Estimates, from a fitted model

Columns: ML-estimated bulk modulus [GPa]; ML-estimated formation enthalpy [eV per atom]; ML-estimated total thermal conductivity [W m⁻¹ K⁻¹]
IrS is 190, -0.36, 32.4
CO3 is 7.4, -0.30, 3.87
LaCu is 47, -0.15, 20.1
TlBe6VGe3O15 is 100, -2.5, 3.57
Ho2Ce4N6C is 130, -1.6, 2.06
P3Cu is 80, -0.16, 6.4
Ir3Se is 190, 0.08, 10.6
BaGd2Se5 is 53, -2.0, 1.06
Ba0.1Mn1.9ZnO4 is 180, -2.1, 4.07
InAs0.22P0.78 is 65, -0.35, 16.8
Y3Nd4H3O12 is 120, -3.3, 1.53
Ag0.71Ge0.29 is 90, 0.05, 31.4
La3FeS6 is 68, -2.0, 1.42
Li3.8Rb0.2PbO4 is 70, -1.8, 2.59
SiC2 is 240, -0.16, 316
O4SeSn5 is 34, -1.2, 2.10
Ca6.72Sr0.28In3O2 is 52, -1.4, 1.76
S0.9Se0.1 is 10, -0.02, 1.69
ErH3 is 90, -0.62, 6.7
tetragonal CoNb2S6 (P4_2/mnm, no. 136) is 53, -0.9, 5.4
MgMnO2 is 160, -2.6, 8.7
Sr6V5I3O26 is 64, -2.4, 1.74
YbSmO3 is 150, -3.8, 3.18
Y2ScI3O12 is 71, -1.9, 1.34